A fitted model's guesses for possibly hypothetical materials (not calculations).

Formula, Space group, Case, Functional, Remark, Result
CuMgF6, No. 148, -, ML-r²SCAN and HSE06, -, static relative permittivity 6.44
Nb, P63/mmc, dilute Ru solute, ML-r²SCAN, -, enthalpy of dissolution of the solute from its elemental form -0.61 eV
KSb3O8, Cmcm, N on O's site, ML-r²SCAN with HSE06 band edges, further charges may be stable, trap level Et − Ev (0/-1) 2.38 eV
"Cd0.4375Hg0.5625S/In0.375Al0.625As0.75P0.25 heterostructure, (001) orientation, at the in-plane lattice constant of Hg0.6875Zn0.3125Se", -, -, ML-HSE06 + spin-orbit coupling, this method failed a lab check, valence band discontinuity ΔEv (positive if higher in Hg0.5625Cd0.4375S) -0.56 eV